Estimates, from a fitted model

Columns: ML-estimated melting point [K]; ML-estimated Debye temperature Θ_D [K]; ML-estimated atomic volume [Å³ per atom]; ML-estimated formation enthalpy [eV per atom]
Ta2S5: 1428, 240, 20, -1.01
RbBeH2F5: 491, 260, 13.1, -2.68
EuFe3Co4 (P4/mmm): 1483, 340, 13.7, -0.07
PrRe2: 2167, 190, 19.5, -0.02
CeTl3Cl6: 810, 140, 31, -1.74
B2Rh: 1771, 590, 8.9, -0.26
CuAs(PSe3)2: 699, 180, 24, -0.17
Li3Ga2CuBO7: 1410, 490, 10.5, -2.20
In3V: 1089, 260, 21, 0.02
Cs9La3Ge2Br22: 893, 130, 40, -1.92
RbLaN4: 1077, 280, 17.9, -0.52
BeAgBrCl2: 555, 150, 24, -1.19
In2FeCl8: 593, 170, 26, -1.24
LiCd: 794, 230, 18.3, -0.28
SrIn: 1118, 190, 34, -0.50
SiAl4: 838, 420, 16.7, -0.03
BSiO3F: 846, 470, 12.8, -3.01
CrAs2: 1324, 430, 16.1, -0.22
CdTeWO6: 1130, 280, 14.0, -1.68
K3Y3Zn2F16: 1138, 340, 14.3, -3.66
CuIn2: 692, 230, 19.9, -0.08
HfO: 2887, 420, 12.1, -2.80
RbLuF4: 1308, 270, 16.8, -3.94
Pd2Ti: 1728, 300, 15.1, -0.58
ZrBr4: 593, 130, 33, -1.58
Al2Ag2SnSe6: 1072, 200, 25, -0.64
SiCs3I (P2_1/c): 763, 100, 48, -0.72
AuI3: 504, 100, 38, -0.06
Al2Ni (I4/mcm): 1431, 490, 14.2, -0.48
KPd2: 1260, 230, 20, -0.13
TlHO2: 977, 250, 11.6, -0.85
SeIr2Sn: 1544, 240, 17.8, -0.27